| Crystal | Space group | System | Method | Remark | Result |
|---|---|---|---|---|---|
| zirconium cobalt germanide (Zr3Co3Ge) | Cmcm | - | ML-r²SCAN | - | ⟨ε2^inter⟩ (800–2500 nm) 46.9 |
| MgMnB2S6 | P4/mbm | - | ML-r²SCAN+rVV10 and r²SCAN | - | e⁻ polaron binding energy 21 meV |
| Ho2Te4O11 | C2/c | at 300 K | ML-r²SCAN | - | CV/V 2.27 MJ/(m³ K) |
| a-Si-Al-Y-O-N (cation ratio Si:Al:Y = 66:20:14, N/(N+O) = 0.23) | - | - | ML-r²SCAN+rVV10 | a learned potential made the glass | cation coordination number (mean) 4.39 |
| Ga7InP8 | F-43m | - | ML-r²SCAN | - | integrated intensity of the strongest infrared absorption band 3817 km/mol |
| YBi7V24O72 | C2 | - | ML-r²SCAN | - | summed IR intensity ΣI_IR 48604 km/mol |
| ZrVMn intermetallic | Imma | - | ML-r²SCAN | - | ρλ 20.6 ×10⁻¹⁶ Ω m² |
| Sr12Hf2Ge9N7 | R3m | - | ML-r²SCAN+rVV10 | - | reflectance (λ = 633 nm) 34.7 % |
| titanium nitride (Ti4N5) | I4/m | - | ML-r²SCAN | - | wavelength of the reflectance dip 510 nm |
| C13H9Cl2N5OS2 | P-1 | - | ML-r²SCAN with spin–orbit coupling | - | spin splitting of the valence band 0.00 meV |
| Ta8Mn3FePt6 | P-3 | - | ML-r²SCAN | - | ε2^inter(3 eV) 18.5 |
| K2Sr2NpO6 | C2/m | - | ML-r²SCAN shifted to the HSE06 gap | - | RI at 589 nm 1.78 |